Compound  Space group  Case  Method  Remark  Result
amorphous Si71Al29 oxynitride with 26% N  -  -  ML-r2SCAN meta-GGA  a learned potential made the glass  per-atom formation energy -2.40 eV atom⁻¹
Ga₄Sr₃  #71  -  ML-r2SCAN meta-GGA  -  bulk elastic modulus 36.3 GPa
ZnMgSi₃O₈  #12  -  ML-r2SCAN meta-GGA  -  isotopically pure average lattice thermal conductivity at room temperature (r2SCAN, BTE) 3.9 W/m·K
Ni₄Mn₃  #71  Ni and Mn on each other's sites, charge: 0  ML-r2SCAN meta-GGA  -  swap energy ΔE_swap for two nearby atoms 0.19 eV
junction between PbHfO₃ and BaTi₀.₇₅Ge₀.₂₅O₃ on a (001) SrHfO₃ substrate  -  -  an ML model of a dielectric-dependent hybrid with spin–orbit coupling  this method failed a lab check  ΔEc (second layer relative to the first layer) -0.83 eV
(1 1 0)-oriented ZnAu₂Sr surface  #62  -  ML-r2SCAN meta-GGA  -  r²SCAN ΔE_ads(F) -2.01 eV
LaAuRh₆  #12  -  ML-r2SCAN meta-GGA  -  shear modulus 64 GPa
a-In₂O₃-HfO₂-SnO₂-Ga₂O₃ (30.2 mol% HfO₂, 11.1 mol% SnO₂ and 5.6 mol% Ga₂O₃, balance In₂O₃)  -  -  ML-r²SCAN+rVV10  a learned potential made the glass  volumetric mass density 7.29 g/cm³
CuDyO₂  #166  P atom occupying an O lattice site  an ML model of the study of a defect (r²SCAN, against HSE06's band edges, with one trapped carrier's self-interaction removed)  further charges may be stable  defect formation energy E_f (EF at midgap, most favorable chemical potentials) 6.35 eV
In0.3125Ga0.6875P/InP on InP(001)  -  -  ML-HSE06 with spin–orbit coupling  this method failed a lab check  ΔEv (first layer relative to the second layer) 0.28 eV
(0 0 1)-oriented SrB₂S₄ surface  #14  from the bulk band edges  ML-r2SCAN meta-GGA  -  ionization potential (IP) 5.75 eV
KTaO3/AgTaO3 on BaSn0.5Ti0.5O3(001)  -  -  an ML model of a dielectric-dependent hybrid with spin–orbit coupling  this method failed a lab check  ΔEc (second layer relative to the first layer) 0.13 eV
a-Si₀.₈₃Hf₀.₁₇O₂  -  -  ML-r2SCAN meta-GGA  a learned potential made the glass  εs 5.04
NbPd₃ on InAs(110)  -  -  ML-r²SCAN with HSE06 band edges  this method failed a lab check  Schottky barrier height for electrons -0.40 eV
Cmcm TaB(010) on P42/mnm ZnF2(100)  -  -  ML-r²SCAN+rVV10 with HSE06 band edges  this method failed a lab check  Schottky barrier height for electrons 1.17 eV
Sn₄F₉  #139  -  ML-r2SCAN meta-GGA  -  average electron effective mass 1.26 mₑ
C13H11N3O5  P21  -  ML-r²SCAN+rVV10  -  estimated band gap Eg 2.15 eV
MnMo7Se16  Amm2  -  ML-r²SCAN+rVV10  -  ΔHf -0.67 eV atom⁻¹
BeHg₂Se₃  #9  neutral Se vacancy, Se-rich  ML-r²SCAN+rVV10  -  E_f 1.57 eV
a-HfO₂-Y₂O₃-Nb₂O₅-Sc₂O₃ (17.6 mol% Y₂O₃, 16.9 mol% Nb₂O₅ and 6.3 mol% Sc₂O₃, balance HfO₂)  -  -  ML-r²SCAN+rVV10  a learned potential made the glass  Young's modulus 123 GPa
BaSiO3  P-1  (1-10) surface, from the bulk band edges  ML-r2SCAN meta-GGA  -  ionization potential (IP) 5.58 eV
a-Al₂O₃ covered by crystalline V₃NbC₄  -  -  ML-r2SCAN meta-GGA  a learned potential made the glass  unrelaxed work of separation 0.90 J m⁻²
yttrium(III) telluride  #70  Cr atom occupying an Y lattice site  ML-HSE06 hybrid DFT  further charges may be stable  trap level Et − Ev (0/1+) 0.01 eV
BiV₁₂O₂₂  #9  -  ML-r2SCAN meta-GGA  -  bulk elastic modulus 191 GPa